ML-r²SCAN, quasi-harmonic to first order predicts that Be$_{2}$SnSb$_{6}$O$_{19}$ (No. 82) has a mean linear thermal expansion at 300 K by r2SCAN of 3.8 10⁻⁶/K.
ML-r²SCAN, quasi-harmonic to first order gives Y3CuS5 (Cmcm) a mean linear thermal expansion at 300 K by r2SCAN of 11.7 10⁻⁶/K.
ML-r2SCAN predicts that Mg(CN)$_{2}$ (No. 215) has a mean linear thermal expansion at 300 K of 10.7 ppm/K.
ML-r²SCAN, quasi-harmonic to first order predicts that Ca6Mg23 (Fm-3m) has a mean linear thermal expansion at 300 K by r2SCAN of 19.5 10⁻⁶/K.
ML-r2SCAN predicts that BaSi (Cmcm) has a mean linear thermal expansion at 300 K of 14.6 ppm/K.
ML-r²SCAN+rVV10 predicts that UO3 (P21/c) has a mean linear thermal expansion at 300 K of 6.2 ppm/K.
ML-r²SCAN+rVV10, quasi-harmonic to first order gives Ba2SiP4 (Pnma) a mean linear thermal expansion at 300 K by r2SCAN of 13.3 10⁻⁶/K.
ML-r²SCAN, quasi-harmonic to first order gives NaMg$_{30}$AlO$_{32}$ (No. 123) a mean linear thermal expansion at 300 K by r2SCAN of 10.1 10⁻⁶/K.
ML-r²SCAN, quasi-harmonic to first order gives BaNaCa$_{5}$F$_{14}$ (No. 2) a mean linear thermal expansion at 300 K by r2SCAN of 20.1 10⁻⁶/K.
ML-r²SCAN+rVV10 predicts that Sb$_{7}$PS$_{12}$ (No. 82) has a mean linear thermal expansion at 300 K of 17.8 ppm/K.
ML-r2SCAN gives YFe11Si (C2/m) a mean linear thermal expansion at 300 K of 11.1 ppm/K.
ML-r²SCAN, quasi-harmonic to first order gives ZrTi4Rh5 (P4/mmm) a mean linear thermal expansion at 300 K by r2SCAN of 9.1 10⁻⁶/K.
ML-r²SCAN, quasi-harmonic to first order gives ThTi$_{3}$N$_{4}$ (No. 221) a mean linear thermal expansion at 300 K by r2SCAN of 9.8 10⁻⁶/K.
ML-r²SCAN, quasi-harmonic to first order predicts that ZrTaAl$_{3}$Si (No. 5) has a mean linear thermal expansion at 300 K by r2SCAN of 8.6 10⁻⁶/K.
ML-r²SCAN, quasi-harmonic to first order predicts that Cu$_{3}$P (No. 59) has a mean linear thermal expansion at 300 K by r2SCAN of 21.2 10⁻⁶/K.
ML-r²SCAN+rVV10 gives Ba$_{3}$Al$_{12}$S$_{20}$ (No. 31) a mean linear thermal expansion at 300 K of 9.9 ppm/K.